Calculated results with some random noise added

diamond-cubic Ge (space group Fd-3m), complex of B at a Ge site and substitutional S on the Ge sublattice | approximate HSE06 | complex binding energy, B_Ge(-1) + S_Ge(+2) → B_Ge–S_Ge(+1) 0.29 eV
antiferrodistortive SrTiO3, Mg on Ti's site next to Mg on Ti's site | approximate HSE06 (remark: sensitive to the host's soft mode; the perfect host can distort, which the reference lacks; the host may rearrange around Mg_Ti–Mg_Ti(0); the host may rearrange around Mg_Ti(0)) | energy lowering upon pairing, Mg_Ti(0) + Mg_Ti(0) → Mg_Ti–Mg_Ti(0) -0.01 eV